A fitted model's guesses for known or invented materials (not simulated directly):

Within ML-r²SCAN+rVV10, trigonal Sr2As3O9I (space group #147) is found to have a shear modulus G of 28.8 GPa.
Within ML-r²SCAN with HSE06 band edges, VPt3 on ZnS(001) (remark: this method failed a lab check) is found to have a φ_Bn of 1.40 eV.
Within ML-r²SCAN, monoclinic NaPr2S2O8F3 (space group #15) (remark: 4f levels left out) is found to have an estimated bandgap of 6.61 eV.
Within ML-r²SCAN+U, NaCaF6 (space group P-1) (at 300 K) is found to have a κ_L (isotopically pure) of 1.75 W/m-K.
monolayer PtTe2 on V(110) was studied in ML-r²SCAN+rVV10 with HSE06 band edges (remark: this method failed a lab check), where its φ_Bn equals 1.06 eV.
amorphous Al81Te11La8 oxide was studied in ML-r²SCAN (remark: a learned potential made the glass), where its estimated gap with tail states equals 3.52 eV.
Within ML-r²SCAN, tetragonal AlReSi(210) surface (space group #129) (from the bulk band edges) is found to have a VBM depth below vacuum of 4.41 eV.
Within ML-PBEsol, orthorhombic Rh5Cu3Mn4 (space group #65) is found to have an electrical resistivity at 300 K of 26.2 μΩ cm.
Within ML-r²SCAN, monoclinic NbRbO3 (space group #8) is found to have a shear modulus G of 33.0 GPa.
rhombohedral AlIn2LiAs2Te2 (space group #155) was studied in ML-r²SCAN+rVV10, where its bulk modulus K equals 40.0 GPa.
Within ML-r²SCAN+rVV10, the interface between K(110) and bixbyite-structured In2O3(110) (remark: this method failed a lab check) is found to have an interfacial work of separation of 1.26 J m-2.
Within ML-r²SCAN, monoclinic Pt3ZnLiBa2 (space group #12) is found to have a Drude plasma frequency of 2.85 eV.
trigonal Rh3Pd8Cu21 (space group #147) was studied in ML-r²SCAN, where its Drude plasma frequency equals 4.20 eV.
Within ML-r²SCAN+U, the Co–Zn exchange defect in orthorhombic Co3ZnO8 (space group #45) (charge: 0) is found to have a formation energy of a close antisite pair of 0.18 eV.
Within ML-r²SCAN with HSE06 band edges, the Ti2In5–c-BN(001) interface (remark: this method failed a lab check) is found to have a φ_Bn of 2.92 eV.
monoclinic Rh6Cu30TaZr26 (space group #6) was studied in ML-r²SCAN, where its estimated bandgap equals 0.00 eV.
an orthorhombic SrZrO3(001)/rhombohedral Bi2Te2S(0001) stack was studied in ML-r²SCAN+rVV10 (remark: this method failed a lab check), where its interfacial work of separation equals 0.35 J m-2.
CaHfO3/CaZr0.75Sn0.25O3 on GdScO3(001) was studied in an ML model of a dielectric-dependent hybrid with spin–orbit coupling (remark: this method failed a lab check), where its E_c(second layer) - E_c(first layer) equals -0.34 eV.
In0.75Al0.1875Ga0.0625As0.5P0.5/CdS on InAs0.5P0.5(110) was studied in ML-HSE06 with spin–orbit coupling (remark: this method failed a lab check), where its E_v(first layer) - E_v(second layer) equals 1.09 eV.
the KTaO3/NaSbO3 heterojunction, coherently strained to (001)-oriented KTa0.5Sb0.5O3 was studied in an ML model of a dielectric-dependent hybrid with spin–orbit coupling (remark: this method failed a lab check), where its E_c(second layer) - E_c(first layer) equals -1.32 eV.
Within ML-r²SCAN, Li3TiAg4F13 (space group P4/mmm) is found to have an estimated bandgap of 0.00 eV.
Within ML-r²SCAN+rVV10, quasi-harmonic to first order, rhombohedral VAgO3 (space group #148) is found to have a r²SCAN orientation-averaged coefficient of linear thermal expansion at 300 K of 12.0 ppm/°C.
Interstitial beryllium in orthorhombic BeHg2Te3 (space group #36) (in the growth that favours it most) was studied in ML-r²SCAN+rVV10 with HSE06 band edges (remark: further charges may be stable), where its formation energy with the Fermi level at midgap equals 2.06 eV.
Within ML-r²SCAN+rVV10, triclinic Cu3ZnSi2AsS5 (space group #2) is found to have an isotope-pure κ_ph at T = 300 K, averaged over directions (BTE, r2SCAN) of 4.2 W/m-K.